# Estimates from a network trained on simulations (not simulated directly)

According to ML-HSE06, Bi2NaO6Sb(210) surface (Pa-3) (from the bulk band edges) has an ionization potential of 6.9 eV.
At the ML-r2SCAN level, As2MnSc3Zr3(101) surface (P1) shows a surface energy σ of 1.5 J m⁻².